Predictions of a model fitted to DFT for possibly hypothetical materials (not calculations).

Cd2Si2SbP3 [C2] by ML-DFT-r2SCAN => estimated bandgap energy 1.26 eV
ThAs2O7 [P21] by ML-DFT-r2SCAN => estimated bandgap energy 4.98 eV
YRh3B [Pm-3m] by ML-DFT-r2SCAN => estimated bandgap energy 0.00 eV
Cs2ZnSnSe4 [I-42m] by ML-r²SCAN+rVV10 => compression modulus 23.9 GPa
β-AlGaO3/β-Al0.75In0.5Ga0.75O3 heterostructure on a (010) β-Ga2O3 substrate by an ML model of a dielectric-dependent hybrid + spin-orbit coupling (remark: this method failed a lab check) => valence-band edge of β-AlGaO3 above that of β-Al0.75In0.5Ga0.75O3 -0.05 eV
TlBi15O8F32 [P1] by ML-r²SCAN+rVV10 => ΔEf -2.34 eV per atom
copper iron selenide [P-4m2], (112) facet, from the bulk band edges by ML-DFT-HSE06 => ionization energy 6.13 eV
amorphous Si49Pb40B11 oxide by ML-r²SCAN+rVV10 (remark: a learned potential made the glass) => elastic modulus (E) 41.0 GPa
Ca7SnGe8F48 [R3] by ML-DFT-r2SCAN => static dielectric constant 6.53
NAl14 [P4_2/mnm], (111) facet by ML-DFT-r2SCAN => surface energy per unit area 0.91 J m⁻²
Ba2As6O11 [P-1] by ML-DFT-r2SCAN => ΔEf -1.79 eV per atom
NaLiGa2Cl8 [R-3] by ML-r²SCAN+rVV10 => effective hole mass 9.2 m₀
orthorhombic FeSe2(101) grown on cubic TaN(100) by ML-r²SCAN+rVV10 (remark: this method failed a lab check) => work of interfacial separation 1.73 J m⁻²
Mn3NiGe2 [Pmma], (201) facet by ML-DFT-r2SCAN => CO adsorption energy using the regularized-restored SCAN (r²SCAN) functional -1.64 eV
Mn2Pd5 [P-1] by ML-DFT-r2SCAN => compression modulus 156 GPa
La3Zr in contact with a-Al2O3 by ML-DFT-r2SCAN (remark: a learned potential made the glass; this method failed a lab check) => WF_eff 3.42 eV
tetragonal ThOS(001)/tetragonal SrO2(001) interface by ML-r²SCAN+rVV10 with HSE06 band edges => valence-band edge of ThOS above that of SrO2 -0.28 eV
β-Ga2O3/β-AlxIn1−xGaO3 (x = 0.5) heterostructure on a (001) β-Al1.25In0.25Ga0.5O3 substrate by an ML model of a dielectric-dependent hybrid + spin-orbit coupling (remark: this method failed a lab check) => valence-band edge of β-Ga2O3 above that of β-Al0.5In0.5GaO3 -0.30 eV
InxGa1−xAs (x = 0.9375)/In0.5Ga0.5As0.3125Sb0.6875 heterostructure on a (110) GaSb substrate by ML-HSE06 + spin-orbit coupling (remark: this method failed a lab check) => valence-band edge of In0.9375Ga0.0625As above that of In0.5Ga0.5As0.3125Sb0.6875 -0.52 eV
K2Pd3NpS6 [Fmmm] by ML-DFT-r2SCAN => effective mass of electrons 1.35 m₀
CuMn2InO4 [P-3m1] by ML-DFT-r2SCAN (remark: without LO-TO splitting) => highest-frequency Γ mode without LO–TO splitting 654 cm^-1
Ca2RhO5 [Pna2_1] by ML-DFT-r2SCAN => compression modulus 103 GPa
KNiH3 [P6_3/mmc], (10-14) facet by ML-DFT-r2SCAN => surface energy per unit area 0.38 J m⁻²
Mg6Zn5Ga [Cmmm], (221) facet by ML-DFT-r2SCAN => work function 3.87 eV